Machine-learning estimates, not calculations

According to ML-predicted r2SCAN, Mn_C bound to a nearest-neighbour C vacancy in TaC (rock-salt) has a migration barrier of 4.24 eV.

According to surrogate HSE06, Ag in interstitial configuration in charge state 0 in HfO2 (P21/c) (monoclinic) has an energy barrier for diffusion (excluding formation) of 2.06 eV.

At the ML-predicted HSE06 level, diffusing Mo interstitials in the +4 charge state in monoclinic ZrO2 shows a migration enthalpy of 2.29 eV.

At the estimated HSE06 level, I on the Si site paired with a Si vacancy with charge +1 in Si (Fd-3m) (diamond-cubic) shows a kinetic barrier to long-range diffusion of 1.88 eV.

According to ML-estimated r2SCAN, mobile interstitial Ta with charge +5 in anatase TiO2 has a migration enthalpy of 2.32 eV.

According to estimated HSE06, interstitial Zr in charge state 0 in β-Si3N4 has a migration barrier of 0.66 eV.

According to ML-predicted r2SCAN, migration of interstitial O in C (Fd-3m) (diamond-cubic, charge 0) has an activation energy for migration of 3.51 eV.

At the surrogate r2SCAN level, the +2 state of Fe_int in HfZrO4 (ordered ferroelectric) shows an activation energy for migration of 2.59 eV.

At the estimated r2SCAN level, migration of interstitial tantalum in BAs (F-43m) (zinc-blende, charge +4) shows a diffusion barrier of 2.69 eV.

According to estimated HSE06, the W_Zn–V_Zn complex [-3] in ZnS (zinc-blende) has an energy barrier for diffusion (excluding formation) of 1.74 eV.

According to ML-estimated r2SCAN, mobile interstitial Si carrying total charge -2 in Y2O3 (Ia-3) (bixbyite) has a rate-limiting migration barrier of 1.69 eV.

According to ML-estimated r2SCAN, interstitial S atoms in charge state -2 in BeO (wurtzite) has a hopping barrier for long-range diffusion of 2.39 eV.

At the ML-predicted r2SCAN level, vacancy-mediated Br diffusion in GaP (F-43m) (zinc-blende, on P's site, paired with a vacancy of P, charge +3) shows an activation energy for migration of 2.57 eV.

At the estimated r2SCAN level, Ge_i in charge state 0 in LaAlO3 (R-3c) (rhombohedral) shows a kinetic barrier to long-range diffusion of 1.03 eV.

At the surrogate HSE06 level, the interstitial Ti atom in charge state +3 in SiC (4H) shows an energy barrier for diffusion (excluding formation) of 2.67 eV.

According to estimated HSE06, Na on interstitial sites carrying total charge +1 in YOF (rhombohedral) has an activation energy for migration of 1.86 eV.

At the ML-predicted r2SCAN level, vacancy-mediated F_Ru (V_Ru partner) in Ru (hcp) shows a diffusion barrier of 1.52 eV.

At the ML-predicted HSE06 level, Li substituting Al and migrating via a Al vacancy in charge state -5 in AlN (wurtzite) shows a diffusion barrier of 2.06 eV.

According to estimated r2SCAN, the -2 state of interstitial C in α-quartz SiO2 has a migration barrier of 2.06 eV.

At the estimated HSE06 level, the -3 state of K(Ca) diffusing via V(Ca) in fluorite CaF2 shows a long-range migration barrier of 2.34 eV.

At the ML-r2SCAN level, As on the Ti site paired with a Ti vacancy in TiN (Fm-3m) (rock-salt) shows an activation energy for migration of 3.36 eV.

At the surrogate r2SCAN level, Mo on interstitial sites [+1] in WS2 (bulk 2H) shows a migration barrier of 1.4 eV.

At the ML-estimated r2SCAN level, Na(i) [+1] in MgO (Fm-3m) (rock-salt) shows a migration energy of 1.02 eV.

At the ML-estimated HSE06 level, C_i, q = -1 in AlAs (zinc-blende) shows a diffusion barrier of 1.03 eV.